## Sr4Sn3CeN8 (strontium tin cerium nitride) [R-3m]
ML-r²SCAN shifted to the HSE06 gap results
refractive index n_c at 589 nm: 2.78

## Sr2ZrCr3O7 (strontium zirconium chromium oxide) [Pmmm], T = 300 K
ML-r²SCAN+U results
median heat-carrier speed: 3.36 km/s

## HgZn3Te2I4 [P213]
ML-r²SCAN+rVV10 results
cohesive energy E_c: 2.12 eV atom⁻¹

## Fe-Co-Rh compound Fe3Co4Rh [P4/mmm]
ML-DFT (r2SCAN) results
ρ × λ (best axis): 8.5 ×10⁻¹⁶ Ω m²